Machine-learning estimates, not calculations

| Crystal | Space group | System | Theory | Remark | Result |
|---|---|---|---|---|---|
| wurtzite ZnO | P6_3mc | K dopant on a Zn site complexed with a vanadium interstitial defect | estimated HSE06 | shallow levels aren't counted | trap level Et − Ev (+2/+1) 1.79 eV |
| θ-Al2O3 | C2/m | interstitial H next to interstitial Ni | estimated HSE06 | shallow levels aren't counted | trap level Et − Ev (+1/0) 4.19 eV |
| m-HfO2 | - | V_Hf-V_Hf | ML-HSE06 | shallow levels aren't counted | trap level Et − Ev (−2/−3) 2.19 eV |
| wurtzite GaN | P63mc | Ba on Ga's site next to Si on Ga's site | estimated HSE06 | shallow levels aren't counted | trap level Et − Ev (+1/0) 0.74 eV |
| alpha-quartz SiO2 | P3221 | Nb on Si's site next to interstitial O | surrogate HSE06 | shallow levels aren't counted | trap level Et − Ev (−2/−3) 7.62 eV |
| ordered Hf0.5Zr0.5O2 | Pc | W_Hf-V_O, ordered alloy structure | estimated HSE06 | shallow levels aren't counted | trap level Et − Ev (−2/−4) 5 eV |
| cubic diamond (C) | - | Mg_C-Pd_C | ML-predicted HSE06 | shallow levels aren't counted | trap level Et − Ev (+1/0) 1.08 eV |
| wurtzite AlN | P6_3mc | Na_Al-H_i | estimated HSE06 | shallow levels aren't counted | trap level Et − Ev (+1/0) 0.68 eV |
| InGaZnO4 | P2/m | Be_Zn-V_In, ordered alloy structure | ML-predicted HSE06 | shallow levels aren't counted | trap level Et − Ev (0/−2) 1.34 eV |
| B1 MgO | - | Be dopant on a Mg site complexed with a vanadium interstitial defect | estimated HSE06 | shallow levels aren't counted | trap level Et − Ev (+2/+1) 3.66 eV |
| diamond cubic Si | Fd-3m | Se_Si-F_i | estimated HSE06 | shallow levels aren't counted | trap level Et − Ev (+1/0) 1.11 eV |
| alpha-Ge | - | S_Ge-Te_Ge | estimated HSE06 | shallow levels aren't counted | trap level Et − Ev (+2/0) 0.65 eV |
| 2H-MoS2 | P6_3/mmc | Cl_i-Co_i | ML-predicted HSE06 | shallow levels aren't counted | trap level Et − Ev (+2/+1) 0.43 eV |
| monoclinic ZrO2 | - | Li_Zr-W_Zr | ML-predicted HSE06 | shallow levels aren't counted | trap level Et − Ev (+1/−1) 1.28 eV |
| 4H-SiC | P63mc | S on C's site next to interstitial Be | estimated HSE06 | shallow levels aren't counted | trap level Et − Ev (+4/+2) 0.85 eV |
| wurtzite BeO | - | Ba_Be-Na_i | surrogate HSE06 | shallow levels aren't counted | trap level Et − Ev (+3/+2) 0.03 eV |
| rutile GeO2 | P4_2/mnm | Mg_Ge-P_O | ML-predicted HSE06 | shallow levels aren't counted | trap level Et − Ev (−2/−3) 3.27 eV |
| hafnon (HfSiO4) | - | B_Si-Sc_Hf | ML-predicted HSE06 | shallow levels aren't counted | trap level Et − Ev (−1/−2) 1.71 eV |
| β-Ga2O3 | - | C_O-N_O | estimated HSE06 | shallow levels aren't counted | trap level Et − Ev (+3/+1) 2.63 eV |
| 2H-WSe2 | P63/mmc | Hf on W's site next to interstitial Li | estimated HSE06 | shallow levels aren't counted | acceptor ionization energy (0/−1) 0.17 eV |
| cubic CaF2 | - | V_Ca-O_i | ML-HSE06 | shallow levels aren't counted | acceptor ionization energy (0/−1) 2.43 eV |
| zinc-blende Si0.5Ge0.5 | - | Sn_Si-V_Ge, ordered alloy structure | surrogate HSE06 | shallow levels aren't counted | trap level Et − Ev (−1/−2) 0.71 eV |
| zinc-blende GaP | - | Ti_Ga-Zr_Ga | ML-predicted HSE06 | shallow levels aren't counted | trap level Et − Ev (+2/+1) 0.62 eV |
| hexagonal La2O3 | - | Ta_La-H_i | ML-HSE06 | shallow levels aren't counted | trap level Et − Ev (+1/0) 4.59 eV |